Machine-learning estimates, not calculations

Formula, Functional, Remark, Result
R-3m KErTe2(11-20) on Fm-3m CaF2(111), ML-r2SCAN+rVV10, -, interface separation energy 0.5 J m-2
WC-type ZrTe(10-11)/cubic CeO2(111), ML-r2SCAN+rVV10, this method failed a lab check: work of separation, interface separation energy 2.3 J m-2
P4mm BaTiO3(210) on P42/mnm SnO2(100), ML-r2SCAN+rVV10, -, interface separation energy 1 J m-2
Be(0001) on TaSi2(11−21) (C40 structure), ML-r2SCAN+rVV10, "this method has passed no lab check, and failed one on pairs that react", work of interfacial separation per unit area 2.7 J m-2
Pna21 ZnCl2(100) on I4/mmm Cs2HgO2(001), ML-r2SCAN+rVV10, -, interface separation energy 0.3 J m-2
L12 VRh3(111)/rhombohedral Ge4As2Te7(0001), ML-r2SCAN+rVV10, this method failed a lab check: work of separation, interface separation energy 2 J m-2
hcp Lu(0001)/tetragonal Ba2SnO4(001), ML-r2SCAN+rVV10, this method failed a lab check: work of separation, interface separation energy 1.5 J m-2
AlB2-type YSi2(11-20)/rhombohedral NaYS2(0001), ML-r2SCAN+rVV10, this method failed a lab check: work of separation, interface separation energy 0.7 J m-2
Td-WTe2(001)/tetragonal Nb3Si2(110), ML-r2SCAN+rVV10, -, interface separation energy 1.4 J m-2
P42/mnm TaO2(100) on Cmcm ScGe(010), ML-r2SCAN+rVV10, -, interface separation energy 1.5 J m-2
cubic CaTe(100)/anti-Ruddlesden–Popper Ca4Bi2O(001), ML-r2SCAN+rVV10, -, interface separation energy 0.9 J m-2
anti-Ruddlesden–Popper Ca4Bi2O(001)/orthorhombic Ba2ZnAs2(010), ML-r2SCAN+rVV10, -, interface separation energy 0.9 J m-2
tetragonal TaAs(103)/fcc Co(100), ML-r2SCAN+rVV10, -, interface separation energy 2.9 J m-2
orthorhombic Pd3Te2(110)/tetragonal Bi2O2Te(101), ML-r2SCAN+rVV10, this method failed a lab check: work of separation, interface separation energy 0.9 J m-2
hexagonal Ti2GaC(10-10)/CrB-type TaB(001), ML-r2SCAN+rVV10, -, interface separation energy 3.1 J m-2
P-6m2 MoP(0001) on Pnma SrSnO3(001), ML-r2SCAN+rVV10, this method failed a lab check: work of separation, interface separation energy 3.1 J m-2
orthorhombic AlInN2(010) [wurtzite (10-10)]/cubic BaO(100), ML-r2SCAN+rVV10, -, interface separation energy 1.1 J m-2
C15 YRh2(111)/rhombohedral MoS2(0001), ML-r2SCAN+rVV10, this method failed a lab check: work of separation, interface separation energy 1.9 J m-2
AlB2-type ThNi2(0001)/hexagonal La(0001), ML-r2SCAN+rVV10, -, interface separation energy 3.3 J m-2
hexagonal Mg(10-11)/orthorhombic W2C(101), ML-r2SCAN+rVV10, -, interface separation energy 3.1 J m-2
CsCl-type LiTl(100)/WC-type MoP(10-11), ML-r2SCAN+rVV10, -, interface separation energy 2 J m-2
fcc Rh(110)/hexagonal Li3As(10-10), ML-r2SCAN+rVV10, this method failed a lab check: work of separation, interface separation energy 2.2 J m-2
α-V2C(010)/orthorhombic ScGe(010), ML-r2SCAN+rVV10, -, interface separation energy 3 J m-2
cubic TiC(100)/L12 VIr3(100), ML-r2SCAN+rVV10, -, interface separation energy 4.5 J m-2